According to ML-r2SCAN meta-GGA, LaZnSn6 [P4/mmm] has an elastic constant C<sub>66</sub> of 19.3 GPa.
At the ML-r2SCAN meta-GGA level, Sr<sub>5</sub>Zn<sub>6</sub>As<sub>4</sub>F<sub>42</sub> [P-4m2, No. 115] shows an elastic constant C<sub>66</sub> of 17.9 GPa.
According to ML-r2SCAN meta-GGA, TaAl<sub>8</sub>Ni<sub>5</sub>Ge<sub>3</sub>Au [Pmmm, No. 47] has an elastic constant C<sub>66</sub> of 79.5 GPa.
At the ML-r2SCAN meta-GGA level, K<sub>2</sub>MgB<sub>4</sub>N<sub>4</sub>H<sub>20</sub> [I4<sub>1</sub>/a, No. 88] shows an elastic constant C<sub>66</sub> of 6.9 GPa.
According to ML-r2SCAN meta-GGA, Sr3GaN3 [P21/c] has an elastic constant C<sub>66</sub> of 39.5 GPa.
At the ML-r2SCAN meta-GGA level, La<sub>3</sub>Zn<sub>3</sub>Ag<sub>2</sub>Pt [C2/m, No. 12] shows an elastic constant C<sub>66</sub> of 16.5 GPa.
At the ML-r2SCAN meta-GGA level, YTa<sub>2</sub>NbO<sub>6</sub> [Ama2, No. 40] shows an elastic constant C<sub>66</sub> of 113.2 GPa.
According to ML-r2SCAN+U and HSE06, WGaTaO<sub>6</sub> [P4<sub>2</sub>nm, No. 102] has an elastic constant C<sub>66</sub> of 205.4 GPa.
According to ML-r2SCAN meta-GGA, GaPd2Sn2 [I4/mmm] has an elastic constant C<sub>66</sub> of 29.9 GPa.
According to ML-r2SCAN meta-GGA, UHfB<sub>4</sub> [Cmmm, No. 65] has an elastic constant C<sub>66</sub> of 204.9 GPa.
According to ML-r2SCAN meta-GGA, Ca2Rh4GeZn3 [P-4m2] has an elastic constant C<sub>66</sub> of 35.7 GPa.
According to ML-r2SCAN meta-GGA, ScZr<sub>2</sub>Pt [Immm, No. 71] has an elastic constant C<sub>66</sub> of 52.9 GPa.